Estimates, from a fitted model

# ML-estimated Debye temperature [kelvins]; ML-estimated point of fusion [kelvin]; ML-estimated thermal conductivity [W m⁻¹ K⁻¹]; ML-estimated volume per atom [Å³ per atom]
SrAl0.86Ga0.14Ge: 270, 1330, 10.6, 25.2
KBi: 130, 815, 4.20, 39.1
CoBiSb3: 220, 913, 2.85, 24.4
Ca4Si3Rh4: 300, 1517, 21.4, 19.88
ZnPRh3: 320, 1549, 16.5, 13.47
Mg4ScGa3Cu4: 370, 1032, 39.3, 16.29
HoNbV: 190, 1573, 11.8, 20.5
YbIn2Sn0.6Au1.4: 170, 1029, 24.5, 23.3
Er2Ag3Si: 250, 1512, 15.5, 19.90
Nb3CrO6: 520, 1973, 3.10, 11.43
LaCoC2: 450, 1853, 6.1, 13.84
Al2Mn2Sr: 320, 1319, 4.13, 21.1
Er2Sn5Sb21Pd2Au9: 180, 881, 5.9, 24.8
LuPt: 210, 2404, 40.4, 20.1
Nb0.8CoAs0.98P0.02: 400, 1618, 3.83, 14.20
NdPd2B2: 300, 1645, 15.2, 14.34
CeZr2: 180, 1434, 9.9, 26.9
Cd4Pd7As6: 210, 1047, 15.2, 17.31
KCoCl3: 210, 735, 1.18, 24.3
Zr2Ni0.45Fe0.55: 240, 1287, 6.5, 18.81
ReRuPd6 (P4/mmm, tetragonal): 330, 1652, 34.5, 14.49
In0.95Si0.05: 130, 409, 34.3, 26.2
Y4LuAg: 200, 1249, 3.76, 29.3
LaFe0.6Sc0.4PO0.85: 320, 1792, 2.77, 18.04
W1.9Hf0.1N: 400, 2557, 15.7, 12.22
MnPtPb3O6 (R-3c, rhombohedral): 240, 1291, 1.19, 14.66
DyFeGe3: 310, 1279, 8.9, 17.69
TiV2Al: 430, 1738, 21.5, 15.01
Er0.08Ce0.92: 140, 843, 7.6, 33.1
RuO3: 440, 1042, 10.4, 11.71
ErY2In2 (I4/mmm, tetragonal): 210, 1572, 10.9, 27.7
YGa2C2: 500, 1804, 17.2, 13.70